Estimated by a model fitted to DFT

We ran ML-predicted r2SCAN+rVV10 on cubic TaN(100) grown on rhombohedral Ni$_{3}$Se$_{2}$(10$\bar{1}$1) and found that its work of separation is 1.56 J/m².
When tetragonal TaP(001) grown on rutile IrO$_{2}$(110) is calculated with ML-predicted r2SCAN+rVV10, the work of separation is 5.8 J/m².
When P4/mcc NbTe4(111) on P42/mnm MoO2(100) is calculated with ML-predicted r2SCAN+rVV10, the work of separation is 0.47 J/m².
We ran ML-predicted r2SCAN+rVV10 on oP$_{10}$-CrB$_{4}$(101) grown on tetragonal NbPd$_{3}$(001) and found that its work of separation is 4.63 J/m².
When Ir(111) on LaScO3(010) (orthorhombic perovskite structure) is calculated with ML-predicted r2SCAN+rVV10 (remark: this method failed a lab check: a work of adhesion's change between two substrates), the work of separation is 1.5 J/m².
When K(110) in contact with Nb$_{2}$C(01$\bar{1}$2) is calculated with ML-predicted r2SCAN+rVV10 (remark: this method has passed no lab check, and failed one on pairs that react), the work of separation is 0.83 J/m².
We ran ML-predicted r2SCAN+rVV10 on trigonal Ta$_{2}$C(01$\bar{1}$1) grown on bcc V(110) and found that its work of separation is 4.76 J/m².
When rhombohedral CsICl$_{2}$(11$\bar{2}$0) grown on InSe(0001) [P6$_{3}$/mmc] is calculated with ML-predicted r2SCAN+rVV10, the work of separation is 0.19 J/m².